Task: estimate the ML-r2SCAN+rVV10 result for a-Zn27.1Si15.3O57.6 (remark: a learned potential made the glass).
Answer: density 4.1 g/cm³